Estimates for ideal, clean interfaces

At the surrogate r2SCAN+rVV10 level, a Ru (0001)/LaInO3 (010) stack (remark: this method failed a lab check: a work of adhesion's change between two substrates) shows a work of interfacial separation per unit area of 2.35 J m⁻².